# A fitted model's guesses for possibly hypothetical materials (not simulated directly)

[ML-r2SCAN] amorphous Fe76B12Cr12 (remark: a learned potential made the glass): density = 7.33 g/cm³
[ML-r2SCAN+rVV10 with HSE06 band edges] BaSnS3 (Pnma), Al on Sn's site (remark: further charges may be stable): transition level above valence band (0/-1) = 0.46 eV